* Mo3IrZn (Cmmm, #65): ML-r2SCAN formation energy -0.1 eV/atom
* Ca4RuN4 (P-1, #2): ML-r2SCAN bulk modulus 94 GPa
* Pnnm CrB4(001) on C2221 BaNb2O6(021): ML-r2SCAN+rVV10 with HSE06 band edges (remark: this method failed a lab check) electron barrier 0.4 eV
* amorphous Sn37W28Ge19Zn16 oxide: ML-r2SCAN+rVV10 (remark: a learned potential made the glass) formation energy -1.9 eV/atom